crystal; space group; system; theory; remark; ionization energy [eV]
ZnB9Sb; R-3m; (10-11) surface, from the bulk band edges; ML-r²SCAN; -; 5.14
Sc₂OSe₂; Pnma; (012)-oriented surface, from the bulk band edges; ML-r²SCAN; -; 5.94
TlZn₂InSe₃S; P1̄; (104)-oriented surface, from the bulk band edges; ML-r2SCAN+rVV10; -; 5.77
SrSi₂B₂O₈; Pnma; (101)-oriented surface, from the bulk band edges; ML-r²SCAN; -; 7.05
HInO₂; C2/c; (101)-oriented surface, from the bulk band edges; ML-r2SCAN+U; -; 7.12
Mg₁₂Ga₄Ni₁₇O₃₅; Pnma; (001)-oriented surface, from the bulk band edges; ML-r2SCAN+U; -; 5.24
ordered YOI₀.₅Br₀.₅; P4mm; (112)-oriented surface, from the bulk band edges; ML-HSE; -; 6.36
Cs₂Po₁₆Mo₇Pt; P1; (001)-oriented surface, from the bulk band edges; ML-r²SCAN; -; 3.58
GdBi3O6; Pa-3; (100) surface, from the bulk band edges; ML-HSE; -; 5.38
Ga₂Si₂Te₃; P1; (11̄1)-oriented surface, from the bulk band edges; ML-r2SCAN+rVV10; -; 4.99
α-cadmium chromate; -; (110)-oriented surface, from the bulk band edges; ML-HSE; -; 9.89
TlAlSi2O6; I41/a; (211) surface, from the bulk band edges; ML-r²SCAN; -; 7.40
CoSb₂ (cobalt diantimonide); Pbca; (001)-oriented surface, from the bulk band edges; ML-HSE; -; 4.77
TlPaVO₅; C2/c; (001)-oriented surface, from the bulk band edges; ML-HSE; -; 5.00
Al2Te2S; Imm2; (110) surface, from the bulk band edges; ML-r2SCAN+rVV10; -; 6.19
HgN₂; P4₁2₁2; (111)-oriented surface, from the bulk band edges; ML-r²SCAN; -; 5.55
NiVO₃Cl; Pnma; (101)-oriented surface, from the bulk band edges; ML-HSE; -; 8.94
Al₂Si₂N₇; C2/c; (111̄)-oriented surface, from the bulk band edges; ML-r²SCAN; -; 6.09
YAuSn; F4̄3m; (331)-oriented surface, from the bulk band edges; ML-r²SCAN; -; 3.72
NaLi₂Bi₃S₆; C2/m; (001)-oriented surface, from the bulk band edges; ML-HSE; -; 4.42
Sr₉Ni₇O₂₁; P1; (12̄0)-oriented surface, from the bulk band edges; ML-r2SCAN+U; -; 4.72
ZnCaS₂; I4̄2d; (110)-oriented surface, from the bulk band edges; ML-r²SCAN; -; 5.52
LiBiSe₂; R3̄m; (101̄1)-oriented surface, from the bulk band edges; ML-r²SCAN; -; 4.91
Na₂InNiO₆; P2₁/c; (102̄)-oriented surface, from the bulk band edges; ML-HSE; -; 6.45
Tb₂OS₂; P2₁/c; (102̄)-oriented surface, from the bulk band edges; ML-HSE; 4f levels left out; 6.10
CaMn(BO₃)₂; R3̄c; (011̄5)-oriented surface, from the bulk band edges; ML-r²SCAN; -; 7.29
MgI₂ (magnesium iodide); R3̄m; (101̄10)-oriented surface, from the bulk band edges; ML-HSE; -; 7.04
V₂O₃(OLi)₂; C2/m; (201̄)-oriented surface, from the bulk band edges; ML-HSE; -; 5.97
MgAl₂Se₂S₂; C2; (100)-oriented surface, from the bulk band edges; ML-HSE; -; 7.81
SrSb2O5; Pbam; (111) surface, from the bulk band edges; ML-HSE; -; 6.01
Pb₃O(OH)₂Br₂; C2/m; (001)-oriented surface, from the bulk band edges; ML-HSE; -; 6.81
Li₈Bi₂PdO₁₀; C2/m; (010)-oriented surface, from the bulk band edges; ML-r²SCAN; -; 5.52